Surrogate-model predictions

Calculations on a single Sr atom replacing Ga paired with substitutional As on the O site at nearest-neighbour distance in monoclinic Ga2O3 with ML-predicted HSE06 yield a binding energy (positive if they attract) (As_O(+3) + Sr_Ga(-1) → As_O–Sr_Ga(+2)) of 1.8 eV. With ML-estimated HSE06, we obtain for As at a site normally held by Ga with a single Cl interstitial as its nearest neighbour in α-GaN a fixed-charge binding energy (q = +3) of -0.88 eV. Calculations on Al on Hf's site next to W on Hf's site in Hf0.5Zr0.5O2 in hafnia's polar orthorhombic form, with Hf and Zr in alternate (001) planes with ML-predicted HSE06 yield a binding energy (positive if they attract) (between neutral defects) of 2.77 eV. With estimated HSE06, we obtain for the Be_Hf-N_O pair in monoclinic HfO2 (P21/c) (remark: shallow levels aren't counted) a transition level above valence band (0/-3) of 2.75 eV. With estimated HSE, we obtain for a complex of the vanadium interstitial and a substitutional silicon dopant in diamond (carbon) a binding energy (positive if they attract) (Si_C(0) + vanadium_i(+2) → Si_C–vanadium_i(+2)) of 0.28 eV. With estimated HSE06, we obtain for Re on the Si site beside substitutional Al on the Si sublattice in low quartz (SiO2) a pair binding energy for a Fermi level at the conduction band's bottom of -0.78 eV. Calculations on one O atom in place of a host Si atom and interstitial Cl on neighbouring sites in silicon with estimated HSE06 yield a reaction energy gain for O_Si(0) + Cl_i(+1) → O_Si–Cl_i(+1) of 2.08 eV. With ML-HSE06, we obtain for the nearest-neighbour pair of B substituting for Cu and a vacant Cu site in cuprite Cu2O (remark: shallow levels aren't counted) an energy of the 0/-1 transition above the valence band top of 1.97 eV. With ML-predicted HSE06, we obtain for the 1NN complex of Y substituting for Sn with the Cr interstitial in litharge-type SnO a binding energy of the +3 complex of -0.31 eV. Calculations on In at a Si site paired with Sn on the Si site in β-Si3N4 (P63/m) with ML-HSE06 (remark: shallow levels aren't counted) yield a ε(0/-1) above the valence band maximum of 0.6 eV. With estimated r2SCAN, we obtain for Si(i)^+1 in ZnSe (zinc-blende) a migration barrier of 0.71 eV. With surrogate HSE06, we obtain for the +1 state of interstitial Pt atoms in ZnTe (zinc-blende) a long-range migration barrier of 0.41 eV. With estimated HSE06, we obtain for the Hf_Al-Cr_i complex in α-Al2O3 a fixed-charge binding energy for Hf_Al(+1) + Cr_i(+3) → Hf_Al–Cr_i(+4) of -1.26 eV. With ML-estimated HSE06, we obtain for a complex of Lu replacing a Ti atom and N replacing an O atom in anatase (TiO2) a reaction energy gain for Lu_Ti(-1) + N_O(+2) → Lu_Ti–N_O(+1) of 0.18 eV. With surrogate HSE06, we obtain for the nearest-neighbour pair of Ni occupying one Zn site and one Mg atom in place of a host Zn atom in wurtzite ZnO (P63mc) an energy released by the reaction Mg_Zn(0) + Ni_Zn(+2) → Mg_Zn–Ni_Zn(+2) of -0.07 eV. Calculations on a Sr_Ge substitution beside an As_O substitution in rutile GeO2 with ML-predicted HSE06 (remark: shallow levels aren't counted) yield a E(-1/-2) − E_VBM of 2.79 eV.